Estimated by a model fitted to DFT

Within surrogate r2SCAN+rVV10, a film of Zr₂Si(101) [I4/mcm] on BeO(101̄0) [P6₃mc] (remark: this method failed a lab check: work of separation) is found to have a work of separation of 1.09 J/m^2.

Within surrogate r2SCAN+rVV10, a film of TbZn(111) [Pm3̄m] on ScPt₃(111) [Pm3̄m] is found to have a work of separation of 3.45 J/m^2.

Within surrogate r2SCAN+rVV10, a film of TaN(100) [Fm3̄m] on ScPdSb(100) [F4̄3m] (remark: this method failed a lab check: work of separation) is found to have a work of separation of 1.71 J/m^2.

Within surrogate r2SCAN+rVV10, a film of LuMg(100) [Pm3̄m] on Y₂C₃(100) [I4̄3d] is found to have a work of separation of 2.62 J/m^2.

P4/mmm TaRu(101) on R-3 BaSnF6(01-12) was studied in surrogate r2SCAN+rVV10 (remark: this method failed a lab check: work of separation), where its work of separation equals 2.22 J/m^2.

a film of TaN(100) [Fm3̄m] on TaNi₂(110) [I4/mmm] was studied in surrogate r2SCAN+rVV10, where its work of separation equals 3.17 J/m^2.

Within surrogate r2SCAN+rVV10, a film of YSi₂(103) [I4₁/amd] on MoSi₂(001) [I4/mmm] is found to have a work of separation of 2.12 J/m^2.

Ce(111)/Hf-terminated SrHfO₃(101) was studied in surrogate r2SCAN+rVV10 (remark: this method failed a lab check: a work of adhesion's change between two substrates), where its work of separation equals 1.84 J/m^2.